| crystal | space group | functional | interband ε2 (5 eV) |
|---|---|---|---|
| orthorhombic YMgNi₂ | Pnma, #62 | ML-r2SCAN | 4.40 |
| orthorhombic CaNi₅Sb₃ | Cmcm, #63 | ML-r2SCAN | 7.29 |